# ML estimates for possibly hypothetical materials

crystal, symmetry, theory, direct-transition absorption onset at α = 1 × 10⁴ cm⁻¹ [eV]
CsAg3Zn4F12, Im-3, ML-r2SCAN shifted to the HSE06 gap, 5.01
TlY₄Se₄I₃Br₆, Cm, ML-r2SCAN+rVV10 shifted to the HSE06 gap, 2.48